{"formula": "amorphous Si48Ba31La21 oxynitride with 36% N", "xc": "ML-r²SCAN+rVV10", "remark": "a learned potential made the glass", "energy of formation ΔEf [eV per atom]": -2.6}
{"formula": "Pb₀.₀₉Si₀.₅₄Se₀.₃₇ glass", "xc": "ML-r²SCAN+rVV10", "remark": "a learned potential made the glass", "energy of formation ΔEf [eV per atom]": -0.1}
{"formula": "Si₀.₁₄Te₀.₃₇Se₀.₄₆S₀.₀₃ glass", "xc": "ML-r²SCAN+rVV10", "remark": "a learned potential made the glass", "energy of formation ΔEf [eV per atom]": -0.1}
{"formula": "non-crystalline Zr₀.₆₃Nb₀.₂₃Ti₀.₁₄", "xc": "ML-DFT-r2SCAN", "remark": "a learned potential made the glass", "energy of formation ΔEf [eV per atom]": 0.2}
{"formula": "amorphous Fe87B4Co5P4", "xc": "ML-DFT-r2SCAN", "remark": "a learned potential made the glass", "energy of formation ΔEf [eV per atom]": 0.1}
{"formula": "non-crystalline Mo₀.₇₄B₀.₂₆", "xc": "ML-DFT-r2SCAN", "remark": "a learned potential made the glass", "energy of formation ΔEf [eV per atom]": 0.1}
{"formula": "amorphous Si79Ga6Sr15", "xc": "ML-DFT-r2SCAN", "remark": "a learned potential made the glass", "energy of formation ΔEf [eV per atom]": 0.0}
{"formula": "Ta₀.₇₉Zr₀.₂₁O₂.₃₉₅ glass", "xc": "ML-r²SCAN+rVV10", "remark": "a learned potential made the glass", "energy of formation ΔEf [eV per atom]": -3.1}
{"formula": "non-crystalline Fe₀.₇₇Co₀.₀₅B₀.₁₈", "xc": "ML-DFT-r2SCAN", "remark": "a learned potential made the glass", "energy of formation ΔEf [eV per atom]": 0.0}
{"formula": "Al₀.₄₄Mg₀.₃₂Zn₀.₂₄O₁.₂₂ glass", "xc": "ML-r²SCAN+rVV10", "remark": "a learned potential made the glass", "energy of formation ΔEf [eV per atom]": -2.8}
{"formula": "Sn₀.₁₇Se₀.₈₃ glass", "xc": "ML-r²SCAN+rVV10", "remark": "a learned potential made the glass", "energy of formation ΔEf [eV per atom]": -0.1}
{"formula": "amorphous Al56B44 oxide", "xc": "ML-r²SCAN+rVV10", "remark": "a learned potential made the glass", "energy of formation ΔEf [eV per atom]": -2.9}
{"formula": "As₀.₀₇Sb₀.₁₄Se₀.₇₉ glass", "xc": "ML-r²SCAN+rVV10", "remark": "a learned potential made the glass", "energy of formation ΔEf [eV per atom]": 0.0}
{"formula": "amorphous Ni62Si28Al10", "xc": "ML-DFT-r2SCAN", "remark": "a learned potential made the glass", "energy of formation ΔEf [eV per atom]": -0.4}
{"formula": "LaBOxNy glass (La:B = 76:24, O:N = 75:25)", "xc": "ML-r²SCAN+rVV10", "remark": "a learned potential made the glass", "energy of formation ΔEf [eV per atom]": -3.0}
{"formula": "Si₀.₄₅Ta₀.₃₈Ca₀.₁₇O₂.₀₂ glass", "xc": "ML-r²SCAN+rVV10", "remark": "a learned potential made the glass", "energy of formation ΔEf [eV per atom]": -3.1}